Surrogate-model predictions

* RuAl(110) on HfSiO4(101) (zircon structure): ML-r2SCAN+rVV10 (remark: this method failed a lab check: a work of adhesion's change between two substrates) work of separation 1.4 J/m²
* orthorhombic GeF2(011) on top of cubic InSb(110): ML-r2SCAN+rVV10 work of separation 0.2 J/m²
* cubic Ba3SnO(100) on top of cubic YSb(100): ML-r2SCAN+rVV10 work of separation 1 J/m²
* face-centered cubic Al(111) on top of Co2Si-type Ni2Ge(100): ML-r2SCAN+rVV10 work of separation 2.9 J/m²
* R-3m PtCoO2(0001) on Im-3m W(100): ML-r2SCAN+rVV10 work of separation 7.1 J/m²
* L12 ThRh3(100) on top of cubic InP(110): ML-r2SCAN+rVV10 (remark: this method failed a lab check: work of separation) work of separation 4 J/m²
* B3 BeTe(100) on top of tetragonal Si3Ge(110) [diamond structure (100)]: ML-r2SCAN+rVV10 work of separation 2.5 J/m²
* Pbam Y4C5(100) on P4/mmm FePt(101): ML-r2SCAN+rVV10 work of separation 1.9 J/m²
* tetragonal Si3Ge(110) [diamond structure (100)] on top of tetragonal BiOI(001): ML-r2SCAN+rVV10 work of separation 0.3 J/m²
* cubic ZrMo2(110) on top of spinel MgSc2S4(110): ML-r2SCAN+rVV10 (remark: this method failed a lab check: work of separation) work of separation 2.4 J/m²
* face-centered cubic Au(110) on top of hexagonal YB2(11-20): ML-r2SCAN+rVV10 work of separation 3.1 J/m²
* monoclinic Ba2TiO4(10-1) on top of cubic InAs(110): ML-r2SCAN+rVV10 work of separation 1 J/m²
* face-centered cubic Au(100) on top of hexagonal TiB2(10-11): ML-r2SCAN+rVV10 work of separation 2.9 J/m²
* L12 TmIn3(111) on top of cubic RhSi(111): ML-r2SCAN+rVV10 work of separation 3 J/m²
* B2 NdCd(110) on top of AlB2-type YbSi2(10-11): ML-r2SCAN+rVV10 work of separation 2 J/m²
* Pm-3m NbIr3(111) on Fm-3m Pt(111): ML-r2SCAN+rVV10 work of separation 5.4 J/m²